Machine-learning estimates for real and hypothetical materials (not simulated directly)

When Al4Ni5PPd4Pb2 (P-3m1) is calculated with ML-r²SCAN, the formation energy is -0.53 eV/atom.